ML estimates.

ML-hybrid DFT (HSE06) predicts that Cr at the Se position (Cr_Se) in La₁₀Se₁₉ (P4₂/n, No. 86) (remark: further charges may be stable) has a charge-state transition level (0/+1) referenced to the VBM of 0.3 eV.